Task: estimate the ML-r2SCAN+rVV10 result for tetragonal Ag2CuPTe4 (space group I-4).
Answer: compression modulus 52 GPa

Task: estimate the ML-PBEsol + spin-orbit coupling result for tetragonal Ho5CuS4 (space group P4/mmm).
Answer: electrical resistivity at 300 K 33 μΩ-cm

Q: What does ML-r²SCAN give for Sr2Ca3P4 (space group P21/c)?
A: The high-frequency dielectric constant is 7.9.

Q: What does ML-r2SCAN with HSE06 band edges give for C on P's site in RuP2 (space group Pnnm) (in the growth that favours it most) (remark: further charges may be stable)?
A: The defect formation enthalpy with the Fermi energy at midgap is 3.0 eV.